Estimated by a model fitted to DFT

c-boron nitride, complex formed by the Na interstitial and the Li interstitial by ML-estimated HSE06 → E_bind (EF = Ev + Eg/2, positive means attraction) -0.4 eV
silicon, complex formed by the vanadium interstitial and a Mg substitutional by surrogate HSE06 → E_bind ((Mg_Si-vanadiumᵢ)⁰ formed from Mg_Si⁻ + vanadiumᵢ⁺, positive means attraction) 2 eV
2H-MoS2 [P63/mmc], Br on S's site next to interstitial H by ML-estimated HSE06 → E_bind (neutral defects, positive means attraction) 0.95 eV
c-indium oxide, complex formed by a Si-on-In substitution and a S-on-O substitution by ML-HSE06 → E_bind (Fermi level at the host's own trapped hole's level, positive means attraction) -0.03 eV
zinc-blende SiGe [F-43m], Al on Ge's site next to interstitial K, an ordered alloy by estimated HSE06 → E_bind ((Al_Ge-Kᵢ)⁰ formed from Al_Ge⁻ + Kᵢ⁺, positive means attraction) 0.47 eV
wurtzite ZnO [P63mc], C on O's site next to Mo on Zn's site by estimated HSE06 → E_bind ((C_O-Mo_Zn)²⁺ formed from C_O⁰ + Mo_Zn²⁺, positive means attraction) 1.61 eV
alpha-alumina, complex formed by a Cu-on-Al substitution and an Ag-on-Al substitution by estimated HSE06 → E_bind ((Ag_Al-Cu_Al)⁺ formed from Ag_Al⁰ + Cu_Al⁺, positive means attraction) 0.6 eV
β-gallium oxide, complex formed by a W-on-Ga substitution and a Na-on-Ga substitution by estimated HSE06 → E_bind (n-type limit, EF = Ec, positive means attraction) 0.35 eV
monoclinic IGZO [P2/m], complex formed by a Si-on-Ga substitution and a Be-on-Ga substitution, ordered alloy by ML-predicted HSE06 → E_bind (neutral defects, positive means attraction) 2.68 eV
monoclinic HfO2 [P21/c], Nb on Hf's site next to Ta on Hf's site by ML-predicted HSE06 → E_bind ((Nb_Hf-Ta_Hf)⁰ formed from Nb_Hf⁻ + Ta_Hf⁺, positive means attraction) 0.33 eV
4H-silicon carbide [P6₃mc], complex formed by a vacant Si site and a P-on-C substitution by ML-HSE06 → E_bind ((P_C-Va_Si)⁻ formed from P_C⁺ + Va_Si²⁻, positive means attraction) 3.13 eV
monoclinic ZrO2 [P21/c], Sc on Zr's site next to a vacancy of Zr by ML-predicted HSE06 → E_bind ((Sc_Zr-Va_Zr)⁵⁻ formed from Sc_Zr⁻ + Va_Zr⁴⁻, positive means attraction) -0.57 eV
CuAu-I ordered In₀.₅Ga₀.₅As, complex formed by the Li interstitial and a Fe-on-Ga substitution, ordered alloy by ML-HSE06 → E_bind ((Fe_Ga-Liᵢ)⁰ formed from Fe_Ga⁻ + Liᵢ⁺, positive means attraction) 0.48 eV
gallium nitride, complex formed by interstitial N and the Be interstitial by estimated HSE06 → E_bind (neutral defects, positive means attraction) 3.25 eV
tetragonal SrTiO3 [I4/mcm], Ta on Sr's site next to interstitial N by estimated HSE06 → E_bind (n-type limit, EF = Ec, positive means attraction) 0.72 eV
hexagonal lanthanum oxide [P-3m1], complex formed by a Se-on-O substitution and a F-on-O substitution by estimated HSE06 → E_bind (neutral defects, positive means attraction) 0.3 eV
HfZrO4 [Pc], N on O's site next to interstitial F, an ordered alloy by ML-estimated HSE06 → E_bind (Fermi level at the host's own trapped hole's level, positive means attraction) 0.86 eV
β-silicon nitride [P6₃/m], complex formed by a P-on-Si substitution and an As-on-N substitution by ML-estimated HSE06 → E_bind (neutral defects, positive means attraction) 1.42 eV
alpha-quartz GeO2 [P3121], In on Ge's site next to N on O's site by surrogate HSE06 → E_bind ((In_Ge-N_O)⁰ formed from In_Ge⁻ + N_O⁺, positive means attraction) 1.27 eV
cubic boron arsenide, complex formed by a P-on-B substitution and a Be-on-B substitution by estimated HSE06 → E_bind ((Be_B-P_B)⁰ formed from Be_B⁻ + P_B⁺, positive means attraction) 0.53 eV
cadmium telluride, complex formed by an Y-on-Cd substitution and a P-on-Te substitution by ML-HSE06 → E_bind (neutral defects, positive means attraction) 2.08 eV
germanium, complex formed by the Mn interstitial and a N substitutional by ML-HSE06 → E_bind ((N_Ge-Mnᵢ)⁰ formed from N_Ge⁻ + Mnᵢ⁺, positive means attraction) 1.84 eV
alpha-quartz silica, complex formed by the C interstitial and a P-on-Si substitution by estimated HSE06 → E_bind ((P_Si-Cᵢ)⁻ formed from P_Si⁺ + Cᵢ²⁻, positive means attraction) 3.65 eV
gallium arsenide, complex formed by the Li interstitial and the Li interstitial by estimated HSE06 → E_bind ((Liᵢ-Liᵢ)²⁺ formed from Liᵢ⁺ + Liᵢ⁺, positive means attraction) -0.3 eV
indium phosphide, complex formed by a Ta-on-In substitution and a Be-on-In substitution by surrogate HSE06 → E_bind (p-type limit, EF = Ev, positive means attraction) 0.54 eV
magnesium oxide, complex formed by the Ni interstitial and an As-on-O substitution by ML-estimated HSE06 → E_bind ((As_O-Niᵢ)⁰ formed from As_O⁻ + Niᵢ⁺, positive means attraction) 1.22 eV
alpha-tin monoxide, complex formed by a Zn-on-Sn substitution and a F-on-O substitution by surrogate HSE06 → E_bind ((F_O-Zn_Sn)⁺ formed from F_O⁺ + Zn_Sn⁰, positive means attraction) 0.18 eV
diamond (carbon), complex formed by a monovacancy and a B substitutional by surrogate HSE06 → E_bind ((B_C-Va_C)²⁻ formed from B_C⁻ + Va_C⁻, positive means attraction) 1.28 eV
aluminum nitride, complex formed by the Mn interstitial and a Cd-on-Al substitution by ML-estimated HSE06 → E_bind ((Cd_Al-Mnᵢ)³⁺ formed from Cd_Al⁰ + Mnᵢ³⁺, positive means attraction) 1.68 eV
gallium phosphide, complex formed by the H interstitial and the Fe interstitial by ML-estimated HSE06 → E_bind ((Feᵢ-Hᵢ)⁰ formed from Feᵢ⁺ + Hᵢ⁻, positive means attraction) 1.19 eV
gallium antimonide, complex formed by the O interstitial and an O-on-Sb substitution by surrogate HSE06 → E_bind ((O_Sb-Oᵢ)⁺ formed from O_Sb⁺ + Oᵢ⁰, positive means attraction) 0.83 eV
tetragonal zirconium silicate [I4₁/amd], complex formed by the F interstitial and an Y-on-Zr substitution by surrogate HSE06 → E_bind ((Y_Zr-Fᵢ)²⁻ formed from Y_Zr⁻ + Fᵢ⁻, positive means attraction) -0.05 eV